Mo impurity in Ru at T = 600 K
functional: ML-DFT-r2SCAN
Gibbs free energy of grain boundary segregation: -0.15 eV

Ca impurity in Cu at T = 750 K
functional: ML-DFT-r2SCAN
Gibbs free energy of grain boundary segregation: -1.34 eV

S impurity in Al at T = 500 K
functional: ML-DFT-r2SCAN
Gibbs free energy of grain boundary segregation: -1.07 eV

Te impurity in Cu at T = 550 K
functional: ML-DFT-r2SCAN
Gibbs free energy of grain boundary segregation: -0.95 eV

Hg impurity in Ni at T = 750 K
functional: ML-DFT-r2SCAN
Gibbs free energy of grain boundary segregation: -0.79 eV

Tc impurity in Co at T = 550 K
functional: ML-DFT-r2SCAN
Gibbs free energy of grain boundary segregation: -0.24 eV

As impurity in Ir at T = 400 K
functional: ML-DFT-r2SCAN
Gibbs free energy of grain boundary segregation: -1.17 eV

La impurity in Ni at T = 400 K
functional: ML-DFT-r2SCAN
Gibbs free energy of grain boundary segregation: -2.19 eV

Se impurity in Ag at T = 500 K
functional: ML-DFT-r2SCAN
Gibbs free energy of grain boundary segregation: -0.34 eV

Tl impurity in Cu at T = 700 K
functional: ML-DFT-r2SCAN
Gibbs free energy of grain boundary segregation: -0.73 eV

Cr impurity in Ni at T = 750 K
functional: ML-DFT-r2SCAN
Gibbs free energy of grain boundary segregation: -0.18 eV

Sn impurity in Al at T = 700 K
functional: ML-DFT-r2SCAN
Gibbs free energy of grain boundary segregation: -0.66 eV